Surrogate-model predictions

Hf0.5Zr0.5O2 in hafnia's polar orthorhombic form, with Hf and Zr in alternate (001) planes, Ca_Hf-Ti_Zr pair; ML-HSE06 (remark: shallow levels aren't counted); transition level above valence band (-3/-4) 5.49 eV
θ-Al2O3, Sb on Al's site next to interstitial Ni; ML-estimated HSE06 (remark: shallow levels aren't counted); thermodynamic 0/-2 level above the valence band 6.04 eV
HfO2 [Pca21], Si_O-Sr_Hf complex; ML-HSE06 (remark: shallow levels aren't counted); transition level above valence band (+2/0) 3.2 eV
C [Fd-3m], complex of a single Mn atom replacing C and C at an interstitial site at nearest-neighbour separation; surrogate HSE06 (remark: shallow levels aren't counted); transition level above valence band (+1/0) 2.26 eV
4H-SiC, nearest-neighbour pair of the Co interstitial and a single C vacancy; estimated HSE06 (remark: shallow levels aren't counted); position of the +3/+2 level above the VBM 0.38 eV
β-Ga2O3, Al_Ga-Re_Ga pair; surrogate HSE06 (remark: shallow levels aren't counted); ε(+3/+2) referenced to the valence band edge 1.47 eV
bulk hexagonal BN, W occupying one B site next to Zr at a site normally held by B; ML-predicted HSE06 (remark: shallow levels aren't counted); 0/-1 charge-state transition energy above the VBM 4.51 eV
bixbyite In2O3 [Ia-3], 1NN complex of substitutional Hf on the In site with the As_O substitutional defect; estimated HSE06 (remark: shallow levels aren't counted); ε(+2/0) above the valence band maximum 1.63 eV
bulk 2H-WS2, Ta_W-Ti_W pair; ML-predicted HSE06 (remark: shallow levels aren't counted); position of the -2/-3 level above the VBM 1.24 eV
beta-Si3N4, Si substituting for N immediately neighbouring the Lu_Si substitutional defect; estimated HSE06 (remark: shallow levels aren't counted); E(+3/+2) − E_VBM 1.29 eV
α-quartz SiO2, interstitial Na next to interstitial O; surrogate HSE06 (remark: shallow levels aren't counted); (+1/0) level measured from the valence band maximum 2.76 eV
zinc-blende GaP, nearest-neighbor pair of a missing phosphorus atom and scandium on the gallium site; ML-HSE06 (remark: shallow levels aren't counted); transition level above valence band (0/-1) 1.07 eV
zinc-blende InP [F-43m], Cl_P-Si_In pair; estimated HSE06 (remark: shallow levels aren't counted); transition level for +3/+1 relative to the VBM 0.6 eV
wurtzite GaN [P63mc], Br_N substitutional defect and one In atom in place of a host Ga atom side by side; ML-predicted HSE06 (remark: shallow levels aren't counted); ε(+2/0) − E_V 2.81 eV
CuAu-I ordered InGaAs2 [P-4m2], Mg at a site normally held by In and one Sr atom in place of a host Ga atom on neighbouring sites, an ordered alloy; ML-predicted HSE06 (remark: shallow levels aren't counted); 0/-1 level relative to the VBM 0.19 eV
wurtzite AlN, substitutional zinc on the aluminum sublattice paired with a chromium interstitial; ML-HSE06 (remark: shallow levels aren't counted); 0/-1 charge-state transition energy above the VBM 4.54 eV
monoclinic ZrO2, Li on Zr's site next to Mo on Zr's site; ML-HSE06 (remark: shallow levels aren't counted); transition level above valence band (-1/-2) 3.42 eV
wurtzite ZnO, complex of B replacing a Zn atom and Ti substituting for Zn; ML-predicted HSE06 (remark: shallow levels aren't counted); transition level above valence band (+3/+2) 1.95 eV
zinc-blende ZnSe, beryllium at a zinc site next to interstitial copper; ML-estimated HSE06 (remark: shallow levels aren't counted); transition level above valence band (+1/-1) 2.3 eV
alpha-BeO, single Ge atom replacing Be with one C atom in place of a host O atom as its nearest neighbour; surrogate HSE06 (remark: shallow levels aren't counted); thermodynamic +5/+4 level above the valence band 0.26 eV
rhombohedral LaAlO3, P_La-Zn_Al pair; ML-estimated HSE06 (remark: shallow levels aren't counted); +3/+2 level relative to the VBM 0.35 eV
silicon, one Ga atom in place of a host Si atom adjacent to one Cl atom in place of a host Si atom; estimated HSE06 (remark: shallow levels aren't counted); position of the +2/+1 level above the VBM 0.65 eV